Estimates for ideal, clean interfaces

[estimated r²SCAN+rVV10] P4/mmm K2PdCl4 (111) with a P21/c Ba3P14 (010) overlayer: work of separation = 0.42 J/m²
[estimated r²SCAN+rVV10] Ce(111) on GeO2(0001) (quartz structure) (remark: this method failed a lab check: a work of adhesion's change between two substrates): work of separation = 0.82 J/m²
[estimated r²SCAN+rVV10] P6/mmm AlB2 (0001) with a P63/mmc WB2 (10-12) overlayer: work of separation = 3.27 J/m²
[estimated r²SCAN+rVV10] Cd(0001) on LaScO3(001) (orthorhombic perovskite structure) (remark: this method failed a lab check: a work of adhesion's change between two substrates): work of separation = 0.61 J/m²
[estimated r²SCAN+rVV10] Pnma BaCO3 (001) with a P63/mmc Ta2AlC (0001) overlayer (remark: this method failed a lab check: work of separation): work of separation = 0.6 J/m²
[estimated r²SCAN+rVV10] P-31c Ti3O(10-10) on C2/m Lu2Si2O7(110) (remark: this method failed a lab check: work of separation): work of separation = 1.67 J/m²
[estimated r²SCAN+rVV10] P-3m1 PdTe2 (0001) with a Cmcm YGe3 (001) overlayer: work of separation = 1.24 J/m²
[estimated r²SCAN+rVV10] R-3m PtCoO2 (0001) with a P-6m2 TaN (10-11) overlayer: work of separation = 6.67 J/m²
[estimated r²SCAN+rVV10] Pmmn TaNi3(001) on Pnma NiSi(011): work of separation = 3.81 J/m²
[estimated r²SCAN+rVV10] Immm Li2PdO2 (001) with a Cmcm ZrSi2 (001) overlayer (remark: this method failed a lab check: work of separation): work of separation = 0.97 J/m²
[estimated r²SCAN+rVV10] Pnma BaCu2S2 (001) with a P63/mcm Hf5Al3N (10-11) overlayer (remark: this method failed a lab check: work of separation): work of separation = 3.23 J/m²
[estimated r²SCAN+rVV10] Pnma CaH2 (100) with a P-6m2 ZrTe (10-11) overlayer (remark: this method failed a lab check: work of separation): work of separation = 1.72 J/m²
[estimated r²SCAN+rVV10] Immm K2PtS2(011) on F-43m GaSb(110): work of separation = 0.27 J/m²
[estimated r²SCAN+rVV10] C2/m Nb6C5 (110) with a P21/m TaSe3 (10-2) overlayer: work of separation = 2 J/m²
[estimated r²SCAN+rVV10] Im-3m Li (110) with a C2/m NbAs2 (001) overlayer: work of separation = 2.49 J/m²
[estimated r²SCAN+rVV10] Pnma ThS2(011) on F-43m AlAs(110): work of separation = 1.07 J/m²
[estimated r²SCAN+rVV10] R-3m YOF (0001) with a Fm-3m SnTe (111) overlayer: work of separation = 0.21 J/m²
[estimated r²SCAN+rVV10] Pnma BaCl2 (001) with an I41/a SrWO4 (112) overlayer: work of separation = 0.76 J/m²
[estimated r²SCAN+rVV10] Cmcm TlI (010) with a P-3m1 Nd2O2S (0001) overlayer: work of separation = 0.42 J/m²
[estimated r²SCAN+rVV10] P63/mmc RhTe(10-10) on P63/m Nb3Se4(10-10): work of separation = 1.03 J/m²
[estimated r²SCAN+rVV10] I-42d CuGaSe2 (110) with a Pm-3m ScF3 (110) overlayer: work of separation = 0.84 J/m²
[estimated r²SCAN+rVV10] Fm-3m Rh (111) with a Fm-3m ZrB12 (111) overlayer: work of separation = 5.86 J/m²
[estimated r²SCAN+rVV10] P21 Te2O5(001) on R-3c RhF3(01-12): work of separation = 2.03 J/m²
[estimated r²SCAN+rVV10] Pnma SrZrO3 (001) with a Fd-3m ZnAl2O4 (110) overlayer: work of separation = 2.84 J/m²
[estimated r²SCAN+rVV10] P6/mmm TaB2(0001) on P-3m1 CaZn2As2(0001) (remark: this method failed a lab check: work of separation): work of separation = 2.57 J/m²
[estimated r²SCAN+rVV10] Re(0001) on WO3(−101) (monoclinic tungsten trioxide structure) (remark: this method failed a lab check: a work of adhesion's change between two substrates): work of separation = 1.01 J/m²
[estimated r²SCAN+rVV10] Pm-3m TbHg (111) with a P63/mmc Mg (0001) overlayer: work of separation = 1.57 J/m²
[estimated r²SCAN+rVV10] R3c BiFeO3 (11-20) with a Fm-3m Ir (100) overlayer (remark: this method failed a lab check: work of separation): work of separation = 2.42 J/m²
[estimated r²SCAN+rVV10] I-42m Cu2CdSiTe4 (001) with a Fm-3m Ag (100) overlayer (remark: this method failed a lab check: work of separation): work of separation = 0.94 J/m²
[estimated r²SCAN+rVV10] P21/m HfSe3 (001) with a P6/mmm YGa2 (0001) overlayer (remark: this method failed a lab check: work of separation): work of separation = 2.47 J/m²
[estimated r²SCAN+rVV10] Fd-3m HfMo2(111) on I4122 CdAs2(100) (remark: this method failed a lab check: work of separation): work of separation = 3.34 J/m²
[estimated r²SCAN+rVV10] Pnma YAlO3 (001) with an Ama2 Sr2GeSe4 (100) overlayer: work of separation = 0.7 J/m²